Machine-learning estimates for known or invented materials (not first-principles results)

Within ML-r2SCAN+U, CaMo4O16P2 in P4mm (at 300 kelvin) is found to have a median lifetime (heat carriers) of 3.39 ps.

Within ML-r2SCAN+U, molybdenum chromium hafnium oxide (MoCrHfO6) in P4_2nm (at 300 kelvin) is found to have a median lifetime (heat carriers) of 11.6 ps.

scandium titanium oxide (ScTiO3) in Pnma (at 300 kelvin) was studied in ML-r2SCAN+U, where its median lifetime (heat carriers) equals 3.07 ps.

Within ML-r2SCAN, Sr2LaGdBClO6 in P-1 (at 300 K) is found to have a median lifetime (heat carriers) of 5.5 ps.

magnesium zirconium phosphide (MgZrP2) in Pnma (at 300 kelvin) was studied in ML-r2SCAN, where its median lifetime (heat carriers) equals 18.4 ps.

Within ML-r2SCAN, CdBi6P2O15 in P312 (at 300 K) is found to have a median lifetime (heat carriers) of 3.75 ps.

AsBr8Sb7 in I2_12_12_1 (at 300 kelvin) was studied in ML-r2SCAN+rVV10, where its median lifetime (heat carriers) equals 5.8 ps.

Within ML-r2SCAN, La3AlCrS7 in C2/c (at 300 K) is found to have a median lifetime (heat carriers) of 9.5 ps.

calcium gallium telluride (CaGa2Te4) in Cccm (at 300 kelvin) was studied in ML-r2SCAN+rVV10, where its median lifetime (heat carriers) equals 10.8 ps.

ordered Cd0.75Zn0.25O in P4/mmm (at 300 kelvin) was studied in ML-r2SCAN, where its median lifetime (heat carriers) equals 11.5 ps.

Within ML-r2SCAN, La2O6SbY in P2_1/c (at 300 kelvin) is found to have a median lifetime (heat carriers) of 7.8 ps.

Within ML-r2SCAN, Ba3O6S3Te2 in P-1 (at 300 kelvin) is found to have a median lifetime (heat carriers) of 6.6 ps.